# Properties predicted by machine learning for real and hypothetical materials (not first-principles results)

LaCe3Te10Ir6 in I41/amd
functional: ML-r2SCAN
worst-axis ρ0λ: 146 ×10⁻¹⁶ Ω m²

tetragonal Cr2CFe9 in No. 123
functional: ML-r2SCAN
worst-axis ρ0λ: 20 ×10⁻¹⁶ Ω m²